These calculated values have been blurred a little, so none is exact

crystal  symmetry  case  theory  remark  result
zinc-blende InP  F-43m  nearest-neighbor pair of Zn in place of one In atom and N on the P site  approximate HSE06  -  pair binding energy (N_P(0) + Zn_In(-1) → N_P–Zn_In(-1)) 0.13 eV
β-Si3N4  -  nearest-neighbour configuration of interstitial O and substitutional Mg on the Si site  approximate HSE06  Mg_Si–O_i(0) can rearrange into a lower defect; Mg_Si–O_i can rearrange into a lower defect  neutral binding energy 1.75 eV
wurtzite ZnO  P63mc  F on O's site next to N on O's site  approximate HSE06  -  Fermi-level-dependent binding energy at the conduction band's bottom 0.59 eV
monoclinic ZrO2  P21/c  nearest-neighbor pair of substitutional Al on the Zr sublattice and Al in place of one Zr atom  approximate HSE06  -  binding energy (attraction positive) for Al_Zr(-1) + Al_Zr(-1) → Al_Zr–Al_Zr(-2) 0.34 eV
cubic Y2O3  Ia-3  single O interstitial immediately neighbouring substitutional Ge on the Y site  approximate HSE06  -  association energy for Ge_Y(+1) + O_i(+1) → Ge_Y–O_i(+2) 0.45 eV
HfZrO4  Pc  vacancy left by a missing O atom next to a single Ta atom replacing Hf, an ordered alloy  approximate HSE06  -  binding energy (positive if they attract) (Ta_Hf(-1) + v_O(-1) → Ta_Hf–v_O(-2)) 1.47 eV
cubic BN  -  N vacancy beside Mg replacing a B atom  approximate HSE06  v_N can rearrange into a lower defect  fixed-charge binding energy for Mg_B(-1) + v_N(0) → Mg_B–v_N(-1) 3.13 eV
hexagonal La2O3  -  O_i defect paired with substitutional Y on the La site at nearest-neighbour distance  approximate HSE06  -  binding energy (positive if they attract) (Fermi level at mid-gap) 0.29 eV
4H-SiC  -  complex of As at a Si site and Ga on the Si site  approximate HSE06  -  association energy for As_Si(+1) + Ga_Si(-1) → As_Si–Ga_Si(0) 0.68 eV
beta-Ga2O3  -  Ti substituting for Ga and F occupying one O site side by side  approximate HSE06  -  binding energy at E_F = the conduction band's bottom 0.04 eV
α-Al2O3  -  C substituting for Al and F on the O sublattice side by side  approximate HSE06  C_Al–F_O can rearrange into a lower defect  neutral complex dissociation energy 4.49 eV
SiGe, ordered as zinc blende (the real alloy is random)  -  B on the Si site next to P on the Si site  approximate HSE06  B_Si–P_Si(0) can rearrange into a lower defect; B_Si(-1) can rearrange into a lower defect; P_Si(+1) can rearrange into a lower defect  binding energy of the complex formed via B_Si(-1) + P_Si(+1) → B_Si–P_Si(0) 0.04 eV
diamond cubic Si  Fd-3m  silicon atom at an interstitial site beside tellurium on the silicon site  approximate HSE06  the host may rearrange around Te_Si–Si_i(0)  binding energy of the pair in charge state 0 2.16 eV
monoclinic HfO2  -  nearest-neighbour pair of Zr at a site normally held by Hf and the S_O substitutional defect  approximate HSE06  -  binding energy (positive if they attract) (S_O(+4) + Zr_Hf(0) → S_O–Zr_Hf(+4)) -0.57 eV
hafnon, HfSiO4  -  P_Si-Y_Hf complex  approximate HSE06  -  neutral binding energy 7.08 eV
alpha-quartz SiO2  -  Hf on Si's site next to interstitial Li  approximate HSE06  the host may rearrange around Hf_Si–Li_i(-1); the host may rearrange around Li_i(-1)  binding energy (attraction positive) for Hf_Si(0) + Li_i(-1) → Hf_Si–Li_i(-1) 1.17 eV